Surrogate-model predictions

| Formula | Functional | Remark | W_sep [J m⁻²] |
|---|---|---|---|
| Nb (110) bonded to WO₂ (100) | ML-estimated r²SCAN+rVV10 | this method has passed no lab check, and failed one on pairs that react | 3.01 |
| film of SiO₂ (001) (I4̄2d) on hexagonal BaNiO₃ (112̄0) | ML-estimated r²SCAN+rVV10 | - | 2.67 |
| film of cubic SrTl (100) on orthorhombic CoGe₂ (111) | ML-estimated r²SCAN+rVV10 | - | 1.84 |
| film of fcc Cu (100) on trigonal CaMg₂N₂ (101̄1) | ML-estimated r²SCAN+rVV10 | this method failed a lab check: work of separation | 1.32 |
| film of MAX-phase Ti₂GaN (0001) on hexagonal K₃Sb (0001) | ML-estimated r²SCAN+rVV10 | this method failed a lab check: work of separation | 0.84 |
| film of monoclinic MoO₂ (010) on CsCl-type NdHg (110) | ML-estimated r²SCAN+rVV10 | - | 2.28 |
| film of A15 Cr₃Si (100) on cubic PbSe (110) | ML-estimated r²SCAN+rVV10 | this method failed a lab check: work of separation | 1.89 |
| film of orthorhombic PdSi (101) on α-Pt₂Si (101) | ML-estimated r²SCAN+rVV10 | - | 2.5 |
| film of cubic BaZrO₃ (110) on orthorhombic Rb₂P₃ (111) | ML-estimated r²SCAN+rVV10 | - | 0.68 |
| film of antiperovskite Ti₃InN (100) on cubic InP (100) | ML-estimated r²SCAN+rVV10 | this method failed a lab check: work of separation | 3.39 |
| film of hexagonal TiSe (101̄0) on hexagonal NiSb (0001) | ML-estimated r²SCAN+rVV10 | - | 1.85 |
| film of α-MoGe₂ (100) on tetragonal Nb₂₁S₈ (100) | ML-estimated r²SCAN+rVV10 | - | 3.12 |
| film of C15 LuIr₂ (110) on cubic Rb₂Te (110) | ML-estimated r²SCAN+rVV10 | this method failed a lab check: work of separation | 1.1 |
| film of cubic La (111) on cubic Mo₃Si (100) | ML-estimated r²SCAN+rVV10 | - | 3.18 |
| Pm-3m SrMg(110) on P6222 NbGe2(10-10) | ML-estimated r²SCAN+rVV10 | - | 1.97 |
| film of wurtz-stannite AgCd₂GaS₄ (100) on cubic RuSi (110) | ML-estimated r²SCAN+rVV10 | - | 1.42 |